ML-r2SCAN predicts that a (0001)-oriented Nb<sub>2</sub>Ti<sub>2</sub>C<sub>3</sub> surface in R-3m, #166 has a surface formation energy of 2.46 J/m^2.

ML-r²SCAN+U+rVV10 predicts that a (0 0 1)-oriented Sr<sub>2</sub>Cu<sub>2</sub>O<sub>5</sub> surface in Pna2<sub>1</sub>, #33 has a surface formation energy of 0.76 J/m^2.

ML-r2SCAN predicts that a (0 1 0)-oriented AgAlSSe surface in Cc, #9 has a surface formation energy of 0.47 J/m^2.

ML-r²SCAN+rVV10 gives the (001) surface of MgAu4Zn2 in I4/mmm a surface formation energy of 1.14 J/m^2.